Estimated by a model fitted to DFT

{"formula": "CoAl(110)/TiO2(110) (brookite structure) interface", "xc": "ML-predicted r²SCAN+rVV10", "remark": "this method failed a lab check: a work of adhesion's change between two substrates", "work of separation W_sep [J m⁻²]": 1.05}
{"formula": "V3Si(110)/Ti2GaN(10-11) interface", "xc": "ML-predicted r²SCAN+rVV10", "work of separation W_sep [J m⁻²]": 3.6}
{"formula": "CoSn2(110)/SrHg(100) interface", "xc": "ML-predicted r²SCAN+rVV10", "work of separation W_sep [J m⁻²]": 1.97}
{"formula": "Cu2O(110)/WSe2(0001) interface", "xc": "ML-predicted r²SCAN+rVV10", "work of separation W_sep [J m⁻²]": 0.83}
{"formula": "IrO2(110)/TiSi2(010) [Fddd] interface", "xc": "ML-predicted r²SCAN+rVV10", "work of separation W_sep [J m⁻²]": 3.59}
{"formula": "TaN(11-20) [P-6m2]/Sn(101) interface", "xc": "ML-predicted r²SCAN+rVV10", "work of separation W_sep [J m⁻²]": 2.55}
{"formula": "P6222 NbSi2(0001) on Cmcm Pd3S(001)", "xc": "ML-predicted r²SCAN+rVV10", "work of separation W_sep [J m⁻²]": 3.19}
{"formula": "TiSe(10-10)/TiS3(101) interface", "xc": "ML-predicted r²SCAN+rVV10", "remark": "this method failed a lab check: work of separation", "work of separation W_sep [J m⁻²]": 0.71}
{"formula": "P63/mmc CuS(0001) on P213 CoSi(100)", "xc": "ML-predicted r²SCAN+rVV10", "work of separation W_sep [J m⁻²]": 2.03}
{"formula": "ZnF2(101)/perovskite CaSnO3(010) interface", "xc": "ML-predicted r²SCAN+rVV10", "work of separation W_sep [J m⁻²]": 0.99}
{"formula": "Pt(110)/NdCd(110) interface", "xc": "ML-predicted r²SCAN+rVV10", "work of separation W_sep [J m⁻²]": 4.64}
{"formula": "Nb2AlC(10-10)/Sm(0001) interface", "xc": "ML-predicted r²SCAN+rVV10", "work of separation W_sep [J m⁻²]": 2.59}